Estimates from a network trained on simulations for known or invented materials (not simulated directly):

β-(In0.125Ga0.875)2O3/β-(Al0.625Ga0.375)2O3 heterojunction, pseudomorphic on β-Al1.25In0.25Ga0.5O3(−201) by an ML model of a dielectric-dependent hybrid+SOC (remark: this method failed a lab check) -> conduction-band offset (β-Al1.25Ga0.75O3 minus β-In0.25Ga1.75O3) 1.1 eV
β-Al0.5In0.25Ga1.25O3/β-(Al0.375Ga0.625)2O3 heterojunction, pseudomorphic on β-Al0.25In0.25Ga1.5O3(010) by an ML model of a dielectric-dependent hybrid+SOC (remark: this method failed a lab check) -> conduction-band offset (β-Al0.75Ga1.25O3 minus β-Al0.5In0.25Ga1.25O3) 0.5 eV
β-Al1.5Ga0.5O3/β-Al0.75In0.5Ga0.75O3 on β-Ga2O3(010) by an ML model of a dielectric-dependent hybrid+SOC (remark: this method failed a lab check) -> conduction-band offset (β-Al0.75In0.5Ga0.75O3 minus β-Al1.5Ga0.5O3) -1.5 eV
β-In0.25Ga1.75O3/β-Al0.25In0.25Ga1.5O3 on β-Al1.25Ga0.75O3(010) by an ML model of a dielectric-dependent hybrid+SOC (remark: this method failed a lab check) -> conduction-band offset (β-Al0.25In0.25Ga1.5O3 minus β-In0.25Ga1.75O3) 0.2 eV